Properties predicted by machine learning (not first-principles results):

Ba4Ta2O9 (space group P63/m), Y on Ba's site
functional: ML-r2SCAN with HSE06 band edges
remark: further charges may be stable
transition level above valence band (+1/0): 4.80 eV

Y2SiO5 (space group P21/c), Zr on Y's site
functional: ML-HSE06 hybrid DFT
remark: further charges may be stable
transition level above valence band (+1/0): 5.29 eV

Na<sub>2</sub>Ge<sub>2</sub>O<sub>5</sub> (space group P2<sub>1</sub>/c, monoclinic), germanium-on-sodium antisite defect
functional: ML-DD-RSH-CAM
remark: further charges may be stable
transition level above valence band (+1/0): 6.43 eV

Bi25GaO39 (space group P1), Si on Ga's site
functional: ML-HSE06 hybrid DFT
remark: further charges may be stable
transition level above valence band (+1/0): 3.31 eV

P<sub>2</sub>Te<sub>2</sub>O<sub>9</sub> (space group Cc, monoclinic), sulfur substitutional on oxygen
functional: ML-DD-RSH-CAM
remark: further charges may be stable
transition level above valence band (+1/0): 1.96 eV

C<sub>6</sub>H<sub>7</sub>YO<sub>2</sub>S (space group Pc, monoclinic), missing hydrogen atom
functional: ML-r2SCAN+rVV10 with HSE06 band edges
remark: further charges may be stable
transition level above valence band (+1/0): 0.90 eV

ZnS (space group Pnma, orthorhombic), missing sulfur atom
functional: ML-r2SCAN+rVV10 with HSE06 band edges
remark: further charges may be stable
transition level above valence band (+1/0): 1.55 eV

pirquitasite (Ag<sub>2</sub>ZnSnS<sub>4</sub>) (space group I-4, tetragonal), aluminum substitutional on zinc
functional: ML-HSE06 hybrid DFT
remark: further charges may be stable
transition level above valence band (+1/0): 1.62 eV